Machine-learning estimates, not calculations

| formula | space group | system | theory | migration barrier [eV] |
|---|---|---|---|---|
| rhombohedral yttrium oxyfluoride | R-3m | vacancy-mediated W diffusion on the Y sublattice, doubly negative | ML-estimated DFT-HSE06 | 3.45 |
| HfO2 | Pca21 | N migration by the interstitial mechanism, polar orthorhombic, charge -3 | ML-estimated DFT-r2SCAN | 1.28 |
| β-silicon nitride | P63/m | migration of the Sb interstitial, singly positive | ML-DFT-r2SCAN | 0.08 |
| cuprite cuprous oxide | Pn-3m | migration of the Bi interstitial, net charge +5 | ML-predicted DFT-r2SCAN | 1.29 |
| bulk 2H-molybdenum disulfide | P63/mmc | migration of the Pt interstitial, doubly positive | ML-estimated DFT-r2SCAN | 1.08 |
| wurtzite zinc oxide | P63mc | migration of the As interstitial, singly negative | surrogate DFT-r2SCAN | 1.12 |
| corundum alumina | R-3c | migration of the Ni interstitial, triply positive | estimated DFT-HSE06 | 3.28 |
| β-gallium oxide | C2/m | vacancy-mediated K diffusion on the Ga sublattice, net charge -5 | estimated DFT-r2SCAN | 2.22 |
| 3C-silicon carbide | F-43m | vacancy-mediated F diffusion on the Si sublattice, singly positive | ML-predicted DFT-HSE06 | 7.45 |
| bixbyite yttrium oxide | Ia-3 | migration of the Cu interstitial, singly negative | ML-predicted DFT-HSE06 | 1.24 |
| SiGe | F-43m | Pd migration by the interstitial mechanism, ordered zinc-blende, charge +1 | ML-predicted DFT-HSE06 | 0.35 |
| GaN | P63mc | Mn migration by the interstitial mechanism, wurtzite, charge +4 | ML-predicted DFT-r2SCAN | 1.95 |
| C | Fd-3m | Cr migration by the vacancy mechanism, diamond-cubic, on C's site, paired with a vacancy of C, charge 0 | ML-estimated DFT-r2SCAN | 8.27 |
| ordered crystalline IGZO | P2/m | migration of the As interstitial, singly negative | ML-DFT-r2SCAN | 0.76 |
| Sc2O3 | Ia-3 | Ta migration by the interstitial mechanism, bixbyite, charge 0 | ML-estimated DFT-r2SCAN | 2.06 |
| CoSi2 | Fm-3m | Cu migration by the vacancy mechanism, fluorite-type, on Si's site, paired with a vacancy of Si | surrogate DFT-r2SCAN | 1.69 |
| zinc-blende gallium phosphide | F-43m | migration of the Ni interstitial, singly positive | surrogate DFT-r2SCAN | 0.39 |
| zinc-blende boron arsenide | F-43m | migration of the Mn interstitial, singly positive | ML-estimated DFT-HSE06 | 1.96 |
| zinc-blende cadmium telluride | F-43m | migration of the C interstitial, doubly negative | surrogate DFT-r2SCAN | 0.87 |
| Si2N2O | Cmc21 | Lu migration by the interstitial mechanism, orthorhombic, charge +3 | estimated DFT-r2SCAN | 1.41 |
| ZnSe | F-43m | F migration by the vacancy mechanism, zinc-blende, on Se's site, paired with a vacancy of Se, charge +1 | estimated DFT-r2SCAN | 2.24 |
| rutile titanium dioxide | P42/mnm | migration of the Ta interstitial, doubly positive | ML-DFT-r2SCAN | 1.87 |
| LaAlO3 | R-3c | N migration by the interstitial mechanism, rhombohedral, charge +1 | ML-DFT-r2SCAN | 1.79 |
| Y3Al5O12 | Ia-3d | C migration by the vacancy mechanism, garnet, on O's site, paired with a vacancy of O, charge 0 | estimated DFT-r2SCAN | 1.86 |
| rhombohedral lithium tantalate | R3c | vacancy-mediated Se diffusion on the O sublattice, net charge 0 | ML-DFT-HSE06 | 4.1 |